Machine-learning estimates, not calculations

surrogate r²SCAN+rVV10 predicts that a vanadium aluminum carbide (10-10)/vanadium(110) stack has a work of separation of 4.22 J/m².
surrogate r²SCAN+rVV10 predicts that an osmium diphosphide (101)/bismuth oxyiodide (001) stack has a work of separation of 0.31 J/m².
surrogate r²SCAN+rVV10 gives a HoRh(110)/Cu<sub>3</sub>Al(100) stack a work of separation of 2.91 J/m².
surrogate r²SCAN+rVV10 predicts that Pm-3m NdCd(110) on P42/mnm RuO2(101) has a work of separation of 3.68 J/m².
surrogate r²SCAN+rVV10 gives an YZn(110)/InGaSb<sub>2</sub>(112) [zincblende (110)] stack (remark: this method failed a lab check: work of separation) a work of separation of 1.75 J/m².
surrogate r²SCAN+rVV10 gives R-3c AlF3(01-12) on R-3m SrZrN2(10-14) a work of separation of 0.58 J/m².
surrogate r²SCAN+rVV10 gives an erbium(0001)/SrMg(111) stack a work of separation of 1.79 J/m².
surrogate r²SCAN+rVV10 gives Im-3m V(110) on Fd-3m LaMg2(110) a work of separation of 2.59 J/m².
surrogate r²SCAN+rVV10 predicts that the interface between lead(001) and O-ended PdCoO<sub>2</sub>(0001) (remark: this method has passed no lab check, and failed one on pairs that react) has a work of separation of 2.31 J/m².
surrogate r²SCAN+rVV10 predicts that a zinc gallium telluride (100)/gallium telluride (20-1) stack has a work of separation of 0.19 J/m².
surrogate r²SCAN+rVV10 predicts that Pt(001) on MgTiO3(0001) (ilmenite structure) (remark: this method failed a lab check: a work of adhesion's change between two substrates) has a work of separation of 1.05 J/m².
surrogate r²SCAN+rVV10 gives a zinc(0001)/A15 tungsten(111) stack a work of separation of 3.89 J/m².
surrogate r²SCAN+rVV10 predicts that C2/m Nb6C5(110) on Fm-3m ThN(100) has a work of separation of 2.34 J/m².
surrogate r²SCAN+rVV10 gives a cesium(100)/Co<sub>2</sub>MnGa(100) stack a work of separation of 1.13 J/m².
surrogate r²SCAN+rVV10 predicts that a dirhodium phosphide (111)/molybdenum(110) stack has a work of separation of 3.82 J/m².
surrogate r²SCAN+rVV10 gives a copper niobium sulfide (110)/yttrium orthoferrite (100) stack a work of separation of 1.23 J/m².